Surrogate-model predictions

crystal & symmetry & case & theory & remark & result \\
\hline
AlN & - & $\mathrm{Mn_{Al}}$–$\mathrm{Al_{i}}$ center & estimated HSE06 hybrid DFT & - & binding energy (positive if they attract) (Mn_Al(-1) + Al_i(-1) → Mn_Al–Al_i(-2)) 1.34 eV \\
rutile (TiO$_2$) & - & $\mathrm{Ga_{Ti}}$–$\mathrm{Si_{O}}$ center & surrogate HSE06 hybrid DFT & shallow levels aren't counted & transition level above valence band (+5/+3) 1.96 eV \\
alpha-BeO & - & $\mathrm{Vac_{O}}$–$\mathrm{Li_{i}}$ center & surrogate HSE06 hybrid DFT & - & binding energy (positive if they attract) (v_O(-1) + Li_i(+1) → v_O–Li_i(0)) 3.12 eV \\
monoclinic HfO$_2$ & P2$_1$/c, monoclinic & $\mathrm{P_{Hf}}$–$\mathrm{N_{i}}$ center & ML-predicted HSE06 hybrid DFT & shallow levels aren't counted & transition level above valence band (+2/0) 2.3 eV \\
zinc-blende SiGe & F-43m & Sc on Si's site next to a vacancy of Ge, an ordered alloy & ML-HSE06 hybrid DFT & - & binding energy (positive if they attract) (Sc_Si(-1) + v_Ge(0) → Sc_Si–v_Ge(-1)) 1.43 eV \\
alpha-quartz SiO$_2$ & - & $\mathrm{Lu_{Si}}$–$\mathrm{Vac_{O}}$ center & ML-estimated HSE06 hybrid DFT & shallow levels aren't counted & transition level above valence band (+1/-1) 4.44 eV \\
α-Al2O3 & R-3c & Cd on Al's site next to Te on O's site & ML-estimated HSE06 hybrid DFT & - & binding energy (positive if they attract) (Cd_Al(+1) + Te_O(+4) → Cd_Al–Te_O(+5)) 1.92 eV \\
C & Fd-3m & Ge on C's site next to a vacancy of C & ML-predicted HSE06 hybrid DFT & - & binding energy (positive if they attract) (between neutral defects) 6.32 eV \\
HfZrO4 & Pc & La on Hf's site next to Mg on Zr's site, an ordered alloy & ML-estimated HSE06 hybrid DFT & shallow levels aren't counted & transition level below conduction band (-1/-3) 3.94 eV \\
ZnO & - & $\mathrm{N_{O}}$–$\mathrm{Cr_{i}}$ center & estimated HSE06 hybrid DFT & - & binding energy (positive if they attract) (N_O(0) + Cr_i(+2) → N_O–Cr_i(+2)) 1.58 eV \\
tetragonal HfSiO$_4$ & I4$_1$/amd, tetragonal & $\mathrm{Cl_{O}}$–$\mathrm{P_{O}}$ center & ML-predicted HSE06 hybrid DFT & - & binding energy (positive if they attract) (Cl_O(+1) + P_O(0) → Cl_O–P_O(+1)) 0.44 eV \\
diamond cubic Si & Fd-3m & interstitial F next to interstitial N & surrogate HSE06 hybrid DFT & - & binding energy (positive if they attract) (between neutral defects) 2.43 eV \\
h-BN & - & C interstitial adjacent to a vanadium interstitial & ML-estimated HSE06 hybrid DFT & - & binding energy (positive if they attract) (C_i(0) + vanadium_i(+1) → C_i–vanadium_i(+1)) 3.37 eV \\
Sc2O3 & Ia-3 & F migration by the interstitial mechanism, bixbyite, charge -1 & ML-estimated HSE06 hybrid DFT & - & migration barrier 1.63 eV \\
monoclinic InGaZnO$_4$ & P2/m, monoclinic & $\mathrm{Hf_{In}}$–$\mathrm{Sr_{Zn}}$ center, atomically ordered alloy & estimated HSE06 hybrid DFT & - & binding energy (positive if they attract) (Fermi level at the valence band's top) -0.06 eV \\
GaAs & - & $\mathrm{P_{Ga}}$–$\mathrm{Ta_{Ga}}$ center & ML-estimated HSE06 hybrid DFT & - & binding energy (positive if they attract) (P_Ga(0) + Ta_Ga(0) → P_Ga–Ta_Ga(0)) 0.41 eV \\
monoclinic Ga$_2$O$_3$ & - & $\mathrm{Mo_{Ga}}$–$\mathrm{S_{O}}$ center & ML-HSE06 hybrid DFT & - & binding energy (positive if they attract) (Mo_Ga(+2) + S_O(0) → Mo_Ga–S_O(+2)) -0.12 eV \\
WS2 & P63/mmc & Br migration by the interstitial mechanism, bulk 2H, charge +1 & ML-r2SCAN meta-GGA & - & migration barrier 0.69 eV \\
2H-WSe2 & P63/mmc & F on Se's site next to Na on W's site & ML-predicted HSE06 hybrid DFT & shallow levels aren't counted & transition level above valence band (-1/-2) 0.81 eV \\
GaN & - & $\mathrm{C_{N}}$–$\mathrm{Ca_{Ga}}$ center & ML-estimated HSE06 hybrid DFT & - & binding energy (positive if they attract) (C_N(0) + Ca_Ga(-1) → C_N–Ca_Ga(-1)) 0.41 eV \\
tetragonal SnO & P4/nmm, tetragonal & $\mathrm{Vac_{O}}$-mediated $\mathrm{C_{O}}$ diffusion, tetragonal, net charge 0 & ML-predicted r2SCAN meta-GGA & - & migration barrier 1.52 eV \\
rhombohedral perovskite LaAlO$_3$ & - & $\mathrm{Lu_{La}}$–$\mathrm{Sc_{La}}$ center & ML-HSE06 hybrid DFT & - & binding energy (positive if they attract) (Lu_La(0) + Sc_La(+1) → Lu_La–Sc_La(+1)) 0.04 eV \\
ZrO2 & P21/c & Si migration by the interstitial mechanism, monoclinic, charge 0 & surrogate r2SCAN meta-GGA & - & migration barrier 2.26 eV \\
hexagonal La$_2$O$_3$ & P-3m1, trigonal & $\mathrm{Ga_{La}}$–$\mathrm{Se_{O}}$ center & ML-estimated HSE06 hybrid DFT & shallow levels aren't counted & transition level above valence band (+8/+6) 0.21 eV \\
α-quartz GeO$_2$ & - & $\mathrm{F_{O}}$–$\mathrm{C_{i}}$ center & estimated HSE06 hybrid DFT & shallow levels aren't counted & transition level below conduction band (+1/-1) 1.32 eV \\
tetragonal SnO$_2$ & P4$_2$/mnm, tetragonal & Fe hopping between interstitial positions, rutile, doubly positive & ML-predicted HSE06 hybrid DFT & - & migration barrier 0.53 eV \\
4H-SiC & P6$_3$mc, hexagonal & $\mathrm{As_{Si}}$–$\mathrm{S_{C}}$ center & surrogate HSE06 hybrid DFT & - & binding energy (positive if they attract) (As_Si(+1) + S_C(+1) → As_Si–S_C(+2)) -0.21 eV \\
sinoite (Si$_2$N$_2$O) & - & $\mathrm{Cl_{N}}$–$\mathrm{Mg_{Si}}$ center & ML-estimated HSE06 hybrid DFT & - & binding energy (positive if they attract) (between neutral defects) 7.56 eV \\
InP & - & K hopping between interstitial positions, singly positive & ML-r2SCAN meta-GGA & - & migration barrier 1.17 eV \\
bixbyite In$_2$O$_3$ & - & $\mathrm{Be_{In}}$–$\mathrm{Mn_{In}}$ center & ML-predicted HSE06 hybrid DFT & shallow levels aren't counted & transition level above valence band (0/-1) 1.95 eV \\
cubic Ta & Im-3m, cubic & $\mathrm{Vac_{Ta}}$-mediated $\mathrm{Sc_{Ta}}$ diffusion, bcc & ML-r2SCAN meta-GGA & - & migration barrier 0.89 eV \\
tetragonal SrTiO$_3$ & - & $\mathrm{Cd_{Ti}}$–$\mathrm{Mo_{Sr}}$ center & surrogate HSE06 hybrid DFT & shallow levels aren't counted & transition level above valence band (-1/-2) 3.3 eV \\